Values estimated by a neural network for possibly hypothetical materials:

ML-r2SCAN+rVV10 with HSE06 band edges gives I4/mcm strontium disulfide (100) covered by Fddd titanium disilicide (111) (remark: this method failed a lab check) an n-type Schottky barrier height of 1.69 eV.
ML-DFT (r2SCAN) predicts that Sn in dilute solid solution in A15 tungsten has a solution energy referenced to the solute's elemental chemical potential of 1.64 eV.
ML-r2SCAN+rVV10 gives a film of CuZn(110) on tin dioxide (101) (remark: this method failed a lab check) a work of separation of 1.71 J m⁻².
ML-r2SCAN+rVV10 with HSE06 band edges gives Tl(0001) on Hf-ended SrHfO3(101) (orthorhombic perovskite structure) an n-type Schottky barrier height of 2.36 eV.
an ML model of a dielectric-dependent hybrid + spin-orbit coupling predicts that the calcium zirconate/silver niobate heterojunction grown on K₀.₅Ag₀.₅TaO₃(001) (remark: this method failed a lab check) has a ΔE_c (AgNbO₃ relative to CaZrO₃) of -2.71 eV.
ML-hybrid DFT (HSE06) gives the In vacancy in Mg₃InGa₃Sb₆As₄ (space group P1̄) (remark: further charges may be stable) a donor level (+1/0) above E_v of 0.29 eV.
ML-r2SCAN+rVV10 with HSE06 band edges predicts that the zirconium carbide (100)/ML molybdenum disulfide contact (remark: this method failed a lab check) has an n-type Schottky barrier height of 0.17 eV.
ML-DFT (r2SCAN) predicts that amorphous Si57Al17La17Ti9 oxide (remark: a learned potential made the glass) has a formation energy per atom of -3.12 eV atom⁻¹.
ML-r2SCAN+rVV10 gives Ca₂₅SnSe₂₇ (space group Cm) a predicted E_gap of 1.03 eV.
ML-r2SCAN with HSE06 band edges predicts that S vacancy in Al2Te2S (space group Cmc21) (in the growth that favours it most) (remark: further charges may be stable) has an energy of defect formation with the Fermi level at the gap centre of 1.54 eV.
ML-r2SCAN+rVV10 with HSE06 band edges gives the aluminum(110)/ML tin diselenide contact (remark: this method failed a lab check) an n-type Schottky barrier height of 0.43 eV.
ML-r2SCAN+rVV10 with HSE06 band edges predicts that Cm ScAl₃N₄(010) [wurtzite (11-20)] covered by Fm3̄m nickel(100) (remark: this method failed a lab check) has an n-type Schottky barrier height of 2.51 eV.
an ML model of a dielectric-dependent hybrid + spin-orbit coupling predicts that the β-(Al₀.₇₅Ga₀.₂₅)₂O₃/β-Ga₂O₃ heterojunction grown on β-Ga₂O₃(001) (remark: this method failed a lab check) has a ΔE_v (β-Al₁.₅Ga₀.₅O₃ relative to β-Ga₂O₃) of -0.26 eV.
ML-hybrid DFT (HSE06) gives a (101̄4) slab of strontium carbonate (SrCO₃) (space group R3̄c) (from the bulk band edges) an ionization potential (IP) of 6.87 eV.
ML-DFT (r2SCAN) gives a (0001) slab of LiLuBeFe₂Ge₂ (space group P6̄m2) a surface formation energy of 1.20 J m⁻².
ML-r2SCAN+rVV10 predicts that Y₅MgTe₃S (space group R3̄m) has a predicted E_gap of 0.00 eV.
ML-DFT (r2SCAN) predicts that melt-quenched amorphous Si₀.₉₅Sr₀.₀₅OxNy (N/(N+O) = 0.33) (remark: a learned potential made the glass) has a predicted electronic band gap taking tail states into account of 3.53 eV.
ML-DFT (r2SCAN) gives a Pt₂Sn₃ contact on c-BN(001) an interfacial energy of 4.79 J m⁻².
ML-DFT-PBEsol predicts that Sc3Ta2PWC3 (space group C2) has a compression modulus of 178 GPa.
ML-DFT (r2SCAN) predicts that NaTlO (space group P63mc) (at 300 K) has an isotopically pure κ_ph of 3.00 W/m·K.
ML-DFT (r2SCAN) gives CsHTeO4 (space group P21/c) an ion-clamped dielectric constant of 2.79.
ML-r2SCAN+rVV10 with HSE06 band edges gives P-3m1 Sb2Te(0001) on R-3c NdAlO3(10-14) (remark: this method failed a lab check; 4f levels left out) an n-type Schottky barrier height of 2.22 eV.
ML-r2SCAN+rVV10 gives K₂CdGeCl₆ (space group R3) a hole eff. mass of 1.04 m₀.
ML-DFT (r2SCAN) gives Cs2NaYF6 (space group Fm-3m) a CBM effective mass of 0.48 m₀.
ML-r2SCAN+rVV10 gives a film of silver(001) on beryllium aluminate (100) (remark: this method failed a lab check) a work of separation of 1.22 J m⁻².
ML-r2SCAN+U and HSE06 predicts that Ca₂InGaO₅ (space group Pnma) has an ion-clamped dielectric constant of 3.53.
ML-DFT (r2SCAN) gives (Ca,Sn)O_x-inserted amorphous SiO₂/HfO₂ (inserted cations: 50% Ca, 50% Sn) (remark: a learned potential made the glass; this method failed a lab check; the HfO2 is largely crystalline) a V_th shift of -0.467 V.
an ML model of a dielectric-dependent hybrid + spin-orbit coupling gives AgTaO3/BaHf0.75Sn0.25O3 on NaNbO3(001) (remark: this method failed a lab check) a ΔE_v (AgTaO₃ relative to BaHf₀.₇₅Sn₀.₂₅O₃) of 0.99 eV.
ML-DFT (r2SCAN) gives the (10-11) surface of Hf2Ta2Sn3 (space group P6/mmm) a work function of 4.21 eV.
ML-DFT (r2SCAN) gives amorphous SiO2/HfO2 with an oxide layer of 75% W and 25% Mg (remark: a learned potential made the glass; this method failed a lab check; the HfO2 is largely crystalline) a V_th shift of -0.194 V.
ML-DFT (r2SCAN) predicts that Cu₈Ag₃As₂O₁₃ (space group Pm) has an E_f of -0.76 eV atom⁻¹.
ML-DFT (r2SCAN) predicts that ZnAl (space group I4₁/amd) has an E_f of 0.06 eV atom⁻¹.